Estimated by a model fitted to DFT

surrogate DFT-HSE06 gives Ti on Hf's site next to interstitial Na in monoclinic HfO2 (P21/c) (remark: shallow levels aren't counted) a transition level below conduction band (+1/0) of 2.32 eV.
ML-DFT-HSE06 gives the (Al_{Si} + N_{C}) complex in 4H-SiC a binding energy (positive if they attract) (Al_Si(-1) + N_C(+1) → Al_Si–N_C(0)) of 0.96 eV.
ML-DFT-HSE06 predicts that the (Ga_{Al} + Zn_{Al}) complex in theta-Al2O3 has a binding energy (positive if they attract) (between neutral defects) of -0.01 eV.
ML-DFT-HSE06 gives the (Sn_{Si} + Be_{i}) complex in alpha-quartz SiO2 (P3221) a binding energy (positive if they attract) (Sn_Si(0) + Be_i(+2) → Sn_Si–Be_i(+2)) of 0.24 eV.
surrogate DFT-HSE06 gives the (Ga_{i} + Ni_{i}) complex in wurtzite GaN a binding energy (positive if they attract) (Ga_i(+1) + Ni_i(0) + 2 e⁻ → Ga_i–Ni_i(-1)) of 0.82 eV.
ML-estimated DFT-HSE06 gives the (Cl_{O} + F_{O}) complex in c-In2O3 a binding energy (positive if they attract) (Fermi level at the conduction band's bottom) of -0.27 eV.
ML-predicted DFT-HSE06 gives Al on Si's site next to interstitial vanadium (V, which isn't a vacancy) in diamond cubic Si (Fd-3m) a binding energy (positive if they attract) (Fermi level at the conduction band's bottom) of 0.55 eV.
ML-DFT-HSE06 gives As on N's site next to Mg on Al's site in wurtzite AlN (P63mc) a binding energy (positive if they attract) (As_N(+3) + Mg_Al(0) + h⁺ → As_N–Mg_Al(+4)) of 2.75 eV.